These calculated values have been blurred a little, so none is exact

Crystal  Space group  System  Method  Remark  Result
w-AlN  -  O on N's site next to Zr on Al's site  approximate HSE06  -  transition level above valence band (-1/-2) 5.15 eV
wurtzite GaN  -  nearest-neighbor pair of interstitial F and Fe replacing a Ga atom  approximate HSE06  Fe_Ga–F_i(+1) can rearrange into a lower defect; Fe_Ga–F_i can rearrange into a lower defect  ε(+1/0) above the valence band maximum 0.64 eV
Al2O3  R-3c  Mg hopping via vacancies, corundum, on Al's site, paired with a vacancy of Al, charge -4  approximate r2SCAN  1 of the search's elastic bands or relaxations gave no result, which could hide a lower path; The guest and the vacancy have formal charges of one sign, so they may repel, and be kept together only by the definition  migration energy (within the (0 0 1) plane) 2.63 eV
silicon  -  complex of substitutional Au on the Si sublattice and substitutional P on the Si sublattice  approximate HSE06  -  binding energy for E_F pinned at the valence band's top 0.5 eV